Learned estimates of DFT results for known or invented materials.

When ordered Mg0.5Hg0.5S(01-15) in R-3m is calculated with ML-r²SCAN+rVV10, the surface energy is 0.5 J/m². We ran ML-r2SCAN on the (120) surface of Mn2SnGeS4 in Pmn21 and found that its surface energy is 0.3 J/m². When InCrVF6 in P312 is calculated with ML-r2SCAN, the predicted band gap is 1.1 eV. When Nb4CN3(102) in Fmm2 is calculated with ML-r2SCAN, the surface energy is 2.8 J/m². When Sr3Ge2Al6O16 in P-1 is calculated with ML-r2SCAN, the static permittivity is 9. We ran ML-r²SCAN+D4 on HfSe2Te in P2_1/m and found that its predicted band gap is 0.2 eV. We ran ML-r²SCAN+rVV10 with HSE06 band edges on monolayer TiS3 on PtTe2 (remark: this method failed a lab check) and found that its electron barrier is 0.3 eV. We ran ML-r²SCAN+rVV10 on rhombohedral Sb2Te3(0001) covered by monoclinic NbAs2(001) (remark: this method failed a lab check) and found that its work of separation is 1.3 J/m².